Values estimated by a neural network (not first-principles results)

ML-r2SCAN+rVV10 run on monolayer ZrS3 on Ru(11-20) finished: unrelaxed interfacial cleavage energy = 5.13 J/m²